# A fitted model's guesses for real and hypothetical materials (not first-principles results)

CsHfLiSe3 (Cmcm, no. 63), point defect V_{Se}^0, Se-rich regime; ML-r2SCAN+rVV10; defect formation energy: 4.00 eV
P42/mnm IrO2(110) on Pbca ZnAs(010); ML-r2SCAN+rVV10 (remark: this method failed a lab check); work of separation: 1.95 J/m²
CuPt8 (I4/mmm, no. 139); ML-r²SCAN; bulk modulus: 262 GPa
amorphous W70B22Nb8; ML-r²SCAN (remark: a learned potential made the glass); formation energy: 0.16 eV/atom